Estimated by a model fitted to DFT

compound  symmetry  system  theory  remark  result
α-quartz SiO2  P3221  P on Si's site next to Re on Si's site  ML-predicted HSE06  shallow levels aren't counted  triple donor level (2+/3+) below E_c 7 eV
4H-SiC  -  Na interstitial neighboring Sc at the Si position  surrogate HSE06  shallow levels aren't counted  donor level (0/+) below E_c 3.01 eV
CaF2  Fm-3m  As on Ca's site next to Br on F's site  surrogate HSE06  shallow levels aren't counted  transition level (−/+) below E_c 3.9 eV
C  #227  Fe interstitial neighboring a native C interstitial  ML-estimated HSE06  shallow levels aren't counted  double donor level (+/2+) below E_c 5.09 eV